Surrogate-model predictions

Task: estimate the ML-predicted r2SCAN+rVV10 result for cubic YPd3(100) on tetragonal Ba2Nb5O9(001).
Answer: interfacial work of separation 2.5 J m-2

Task: estimate the ML-predicted r2SCAN+rVV10 result for Pm-3m YbPd(111) on I4/mmm In(101).
Answer: interfacial work of separation 2.43 J m-2

Q: What does ML-predicted r2SCAN+rVV10 give for cubic HfB12(100) on tetragonal ZrS(001)?
A: The interfacial work of separation is 2.56 J m-2.

Task: estimate the ML-predicted r2SCAN+rVV10 result for Pm-3n W(100) on P4/nmm BaHBr(001) (remark: this method failed a lab check: work of separation).
Answer: interfacial work of separation 0.7 J m-2

Q: What does ML-predicted r2SCAN+rVV10 give for rhombohedral PdCoO2(01-12) on orthorhombic CaNb2O4(010) (remark: this method failed a lab check: work of separation)?
A: The interfacial work of separation is 1.51 J m-2.

Task: estimate the ML-predicted r2SCAN+rVV10 result for P63/mmc Hf(0001) on Fd-3m HfMo2(111).
Answer: interfacial work of separation 5.99 J m-2

Task: estimate the ML-predicted r2SCAN+rVV10 result for trigonal Te(10-10) on pyrite-type PtAs2(100).
Answer: interfacial work of separation 0.9 J m-2

Q: What does ML-predicted r2SCAN+rVV10 give for L12 CuAu3(110) on face-centered cubic Ni(100)?
A: The interfacial work of separation is 3.41 J m-2.

Q: What does ML-predicted r2SCAN+rVV10 give for Im-3m Mo(100) on I-4 ZnIn2Se4(100) (remark: this method failed a lab check: work of separation)?
A: The interfacial work of separation is 2.1 J m-2.

Task: estimate the ML-predicted r2SCAN+rVV10 result for cubic Co2MnSi(110) on cubic MgPd(110).
Answer: interfacial work of separation 3.12 J m-2

Task: estimate the ML-predicted r2SCAN+rVV10 result for trigonal Sc2C(0001) on zircon-type HfSiO4(100) (remark: this method failed a lab check: work of separation).
Answer: interfacial work of separation 1.97 J m-2

Q: What does ML-predicted r2SCAN+rVV10 give for tetragonal Zr2Ni(211) on cubic LaTe(100)?
A: The interfacial work of separation is 1.77 J m-2.

Q: What does ML-predicted r2SCAN+rVV10 give for cubic LaRu2(111) on cubic PbTe(111) (remark: this method failed a lab check: work of separation)?
A: The interfacial work of separation is 2.24 J m-2.

Q: What does ML-predicted r2SCAN+rVV10 give for Im-3m Na(111) on R-3m PtCoO2(0001)?
A: The interfacial work of separation is 3.59 J m-2.

Q: What does ML-predicted r2SCAN+rVV10 give for monoclinic Ni5Ge3(110) on hexagonal Cd(10-11)?
A: The interfacial work of separation is 2.22 J m-2.

Q: What does ML-predicted r2SCAN+rVV10 give for orthorhombic Pt2Ge3(201) on cubic SiC2N4(100) (remark: this method failed a lab check: work of separation)?
A: The interfacial work of separation is 0.78 J m-2.

Q: What does ML-predicted r2SCAN+rVV10 give for CsCl-type NdCd(110) on cubic Cu3TaS4(100) (remark: this method failed a lab check: work of separation)?
A: The interfacial work of separation is 1.59 J m-2.

Q: What does ML-predicted r2SCAN+rVV10 give for β-W(110) on 1T-PtTe2(0001)?
A: The interfacial work of separation is 2.24 J m-2.

Q: What does ML-predicted r2SCAN+rVV10 give for P63mc Ru7B3(0001) on Pm-3n Nb3Te(111)?
A: The interfacial work of separation is 5.56 J m-2.

Q: What does ML-predicted r2SCAN+rVV10 give for Pm-3m ErMg(110) on Fm-3m Mg2Ge(111) (remark: this method failed a lab check: work of separation)?
A: The interfacial work of separation is 1.46 J m-2.

Q: What does ML-predicted r2SCAN+rVV10 give for oP10-CrB4(101) on cubic ThN(100)?
A: The interfacial work of separation is 2.45 J m-2.

Q: What does ML-predicted r2SCAN+rVV10 give for hexagonal BeO(11-20) on rhombohedral AgScO2(01-12)?
A: The interfacial work of separation is 1.71 J m-2.

Q: What does ML-predicted r2SCAN+rVV10 give for I4/mcm Mo5Si3(110) on Fddd TiSi2(010)?
A: The interfacial work of separation is 3.68 J m-2.

Q: What does ML-predicted r2SCAN+rVV10 give for hexagonal SrAg5(11-21) on tetragonal Ta3B2(100)?
A: The interfacial work of separation is 2.46 J m-2.